Estimated by a model fitted to DFT

cubic carbon(111) on top of yttrium platinum antimonide (110) by ML-predicted r2SCAN+rVV10 -> work of separation 3.32 J/m²
platinum digermanide (101) on top of LuMg(110) by ML-predicted r2SCAN+rVV10 -> work of separation 3.12 J/m²
P6422 TaSi2(10-10) on Im-3m Ta(100) by ML-predicted r2SCAN+rVV10 -> work of separation 4.87 J/m²
CuAu(101) on top of Mg-terminated potassium magnesium fluoride (001) by ML-predicted r2SCAN+rVV10 (remark: this method failed a lab check: a work of adhesion's change between two substrates) -> work of separation 0.53 J/m²
scandium monosilicide (010) on top of silicon(100) by ML-predicted r2SCAN+rVV10 (remark: this method failed a lab check: work of separation) -> work of separation 2.92 J/m²
Pnma SrRuO3(010) on P6/mmm SrPd5(10-10) by ML-predicted r2SCAN+rVV10 -> work of separation 2.11 J/m²
titanium dioxide (101) [I4_1/amd] on top of lithium niobite (0001) by ML-predicted r2SCAN+rVV10 -> work of separation 1.14 J/m²
copper(001) on top of TiAl-terminated Ti3AlC(111) by ML-predicted r2SCAN+rVV10 (remark: this method has passed no lab check, and failed one on pairs that react) -> work of separation 3.79 J/m²